At the ML-DFT-r2SCAN level, NaPr₂RuO₆ (space group P1̄, No. 2) (remark: 4f levels left out) shows an estimated band gap of 1.37 eV.